A fitted model's guesses for possibly hypothetical materials (not first-principles results).

K2MgCl4 (100) surface (No. 227) / ML-r2SCAN+rVV10 / surface energy σ: 0.27 J m-2
In0.25Al0.75As0.4375Sb0.5625/In0.5Al0.5As0.25Sb0.75 on In0.25Al0.75Sb(001) / ML-HSE06+SOC (remark: this method failed a lab check) / CBM of In0.5Al0.5As0.25Sb0.75 relative to In0.25Al0.75As0.4375Sb0.5625: -0.11 eV
BiVS (No. 8) / ML-r2SCAN+rVV10 / formation energy per atom: -0.63 eV per atom
BeS (No. 216), Ni replacing Be / ML-r2SCAN with HSE06 band edges (remark: further charges may be stable) / (+/0) donor level above the valence band: 0.58 eV